Estimates, from a fitted model

yeah Mn6Si7Sn16 (Fm-3m) has an ML-estimated modulus of elasticity of 77 GPa

Inset: NbAlPt0.7Pd0.3; ML-estimated tensile modulus = 240 gigapascals.

Summary
F0.92I0.08
ML-estimated Young's modulus: 15.3 GPa